Calculated results with some random noise added

monoclinic HfO2, scandium in place of one hafnium atom beside a Ca_Hf substitution; approximate HSE06; pair binding energy for a Fermi level at mid-gap: -0.59 eV